Surrogate-model predictions

ML-DFT-HSE06 run on orthorhombic Si2N2O in Cmc2_1, (Hf_Si–Hf_Si) defect complex finished: binding energy Eb ((Hf_Si–Hf_Si)^0 from Hf_Si^0 + Hf_Si^0, positive = bound) = 0.12 eV
ML-predicted DFT-HSE06 run on theta-Al2O3 in C2/m, (Cl_O–Hf_Al) defect complex (remark: shallow levels aren't counted) finished: trap level Et − Ev (2-/0) = 6.54 eV
ML-estimated DFT-HSE06 run on tetragonal ZrSiO4 in I4_1/amd, (C_Zr–V_Zr) defect complex finished: binding energy Eb ((C_Zr–V_Zr)^2+ from C_Zr^+ + V_Zr^+, positive = bound) = 0.89 eV
estimated DFT-HSE06 run on monoclinic HfO2 in P2_1/c, gold hopping between interstitial positions, monoclinic, singly positive finished: migration barrier = 2.39 eV
ML-predicted DFT-HSE06 run on α-quartz GeO2, (In_Ge–Se_O) defect complex (remark: shallow levels aren't counted) finished: trap level Et − Ev (0/+) = 2.06 eV
estimated DFT-HSE06 run on beta-Si3N4, (Be_Si–Sn_Si) defect complex finished: binding energy Eb ((Be_Si–Sn_Si)^4- from Be_Si^2- + Sn_Si^2-, positive = bound) = -1.39 eV
surrogate DFT-r2SCAN run on hexagonal SiC in P6_3mc, V_Si-mediated K_Si diffusion, 4H, singly positive finished: migration barrier = 4.38 eV
surrogate DFT-HSE06 run on wurtzite BeO, (Fe_Be–W_Be) defect complex (remark: shallow levels aren't counted) finished: trap level Et − Ev (4-/3-) = 8.88 eV
ML-estimated DFT-r2SCAN run on cubic Sc2O3 in Ia-3, arsenic hopping between interstitial positions, bixbyite, triply positive finished: migration barrier = 2 eV
ML-estimated DFT-HSE06 run on cubic GaP in F-43m, zirconium hopping between interstitial positions, zinc-blende, doubly positive finished: migration barrier = 1.84 eV
estimated DFT-HSE06 run on beta-Ga2O3, (Ca_Ga–V_Ga) defect complex (remark: shallow levels aren't counted) finished: trap level Et − Ev (4-/3-) = 2.6 eV
ML-DFT-HSE06 run on zinc blende Si0.5Ge0.5, (C_Ge–S_Si) defect complex, modeled as an ordered alloy finished: binding energy Eb (neutral pair from neutral constituents, positive = bound) = 0.72 eV
ML-predicted DFT-HSE06 run on zinc blende GaAs, (Se_As–Ti_Ga) defect complex finished: binding energy Eb ((Se_As–Ti_Ga)^0 from Se_As^+ + Ti_Ga^0 + e⁻, positive = bound) = 0.18 eV
ML-predicted DFT-HSE06 run on bixbyite In2O3 in Ia-3, (Li_i–O_i) defect complex finished: binding energy Eb ((Li_i–O_i)^2+ from Li_i^+ + O_i^+, positive = bound) = -0.2 eV
ML-predicted DFT-HSE06 run on monoclinic ordered Hf0.5Zr0.5O2 in Pc, scandium hopping between interstitial positions, ordered ferroelectric, triply positive finished: migration barrier = 2.28 eV
ML-DFT-HSE06 run on quartz (SiO2) in P3_221, (I_O–V_O) defect complex (remark: shallow levels aren't counted) finished: trap level Et − Ev (-/0) = 7.18 eV